Machine-learning estimates, not calculations

Q: What does estimated r²SCAN+rVV10 give for niobium tetratelluride (110) [P4/mcc] deposited on Ca3SiO(001) [Pnma] (remark: this method failed a lab check: work of separation)?
A: The interface separation energy is 1.48 J m-2.

Task: estimate the estimated r²SCAN+rVV10 result for zinc silicon arsenide (110) [I-42d] deposited on rubidium bromide (110) [Fm-3m].
Answer: interface separation energy 0.26 J m-2

Task: estimate the estimated r²SCAN+rVV10 result for the shcherbinaite-structured vanadium pentoxide (001)/silver(001) interface (remark: this method failed a lab check: a work of adhesion's change between two substrates).
Answer: work of interfacial separation per unit area 0.85 J m-2

Q: What does estimated r²SCAN+rVV10 give for the Sr-terminated cubic perovskite-structured strontium molybdate(IV) (001)/platinum(001) interface (remark: this method has passed no lab check, and failed one on pairs that react)?
A: The work of interfacial separation per unit area is 2.01 J m-2.

Task: estimate the estimated r²SCAN+rVV10 result for magnesium diboride (10-11) [P6/mmm] deposited on potassium zinc fluoride (100) [Pm-3m] (remark: this method failed a lab check: work of separation).
Answer: interface separation energy 1.43 J m-2

Q: What does estimated r²SCAN+rVV10 give for dititanium nitride (111) [P42/mnm] deposited on zirconium monosulfide (001) [P4/nmm]?
A: The interface separation energy is 2.33 J m-2.

Q: What does estimated r²SCAN+rVV10 give for I4/mcm Mo5Ge3(100) on R-3c Al2O3(01-12) (remark: this method failed a lab check: work of separation)?
A: The interface separation energy is 1.45 J m-2.

Q: What does estimated r²SCAN+rVV10 give for tantalum nitride (10-11) [P-62m] deposited on neodymium niobate (010) [C2/c] (remark: this method failed a lab check: work of separation)?
A: The interface separation energy is 1.96 J m-2.

Task: estimate the estimated r²SCAN+rVV10 result for Pm-3m Fe4N(100) on Cmce BaSiN2(010) (remark: this method failed a lab check: work of separation).
Answer: interface separation energy 0.54 J m-2

Task: estimate the estimated r²SCAN+rVV10 result for the orthorhombic perovskite-structured strontium stannate (001)/cerium(111) interface (remark: this method failed a lab check: a work of adhesion's change between two substrates).
Answer: work of interfacial separation per unit area 3.66 J m-2

Task: estimate the estimated r²SCAN+rVV10 result for lanthanum chromite (110) [Pnma] deposited on silver cobalt oxide (0001) [P63/mmc].
Answer: interface separation energy 1.53 J m-2

Task: estimate the estimated r²SCAN+rVV10 result for the Y-terminated aluminium diboride-structured yttrium diboride (0001)/potassium(110) interface (remark: this method has passed no lab check, and failed one on pairs that react).
Answer: work of interfacial separation per unit area 0.58 J m-2

Task: estimate the estimated r²SCAN+rVV10 result for P63/mmc Ta2AlC(0001) on Fm-3m Pt(100).
Answer: interface separation energy 6.97 J m-2

Task: estimate the estimated r²SCAN+rVV10 result for silver(100) [Fm-3m] deposited on strontium nitride bromide (10-14) [R-3m] (remark: this method failed a lab check: work of separation).
Answer: interface separation energy 0.85 J m-2

Task: estimate the estimated r²SCAN+rVV10 result for P6/mmm LaCu2(0001) on Cmcm ZrSi2(010).
Answer: interface separation energy 3.27 J m-2

Q: What does estimated r²SCAN+rVV10 give for scandium diboride (0001) [P6/mmm] deposited on ruthenium dioxide (110) [P42/mnm]?
A: The interface separation energy is 5.69 J m-2.